# Output of a DFT surrogate for possibly hypothetical materials (not first-principles results)

When BaZr6Zn4 intermetallic (space group P-6m2) is calculated with ML-DFT-r2SCAN (remark: probably metallic, and in good metals electrons carry most of the heat), the minimum lattice thermal conductivity κ_min is 0.648 W m-1 K-1. When lithium silver neptunium chloride (LiAgNpCl6) (space group P-31c) is calculated with ML-DFT-HSE06, the predicted smallest direct band-gap energy Eg,dir is 3.02 eV. We ran ML-DFT-r2SCAN on Al2Fe5Pt intermetallic (space group Pbam) and found that its absorptive part of the interband relative permittivity at 5 eV is 6.81. When Hf3Rh2Cu2 (space group C2/m) is calculated with ML-DFT-r2SCAN, the absorptive part of the interband relative permittivity at 5 eV is 12.0. We ran ML-DFT-r2SCAN on ScAl8In2 intermetallic (space group C2/m) and found that its σ_abs/V for a small spherical nanoparticle in water at λ = 700–1350 nm is 1.86 μm²/μm³. When barium calcium copper oxide (BaCaCu2O4) (space group P4/mmm) is calculated with ML-r²SCAN+U shifted to the HSE06 gap, the static index of refraction (electronic only) is 2.42. We ran ML-DFT-r2SCAN on gold tin antimonide (Au6SnSb) (space group R-3) and found that its T_vis of a 10 nm film is 19.4 %. We ran ML-DFT-r2SCAN on calcium platinum oxide (CaPtO4) (space group C2/m) and found that its C13 is 62 GPa. We ran ML-r²SCAN+rVV10 on calcium manganese arsenide (Ca4MnAs4) (space group P42/nmc) and found that its DOS at the Fermi level is 0.240 per eV per atom. We ran ML-r²SCAN+rVV10 on CuNOF4 (space group I4cm) and found that its vibrational free energy at 1000 K is -262 meV atom⁻¹. When LiH(100) grown on NbBO4(110) is calculated with ML-r²SCAN+rVV10, the minimum distance across the interface d_min is 1.92 Å. When V2O5 (space group Cm) is calculated with ML-DFT-r2SCAN, the maximum shear piezoelectric coefficient d is 32.4 pC/N.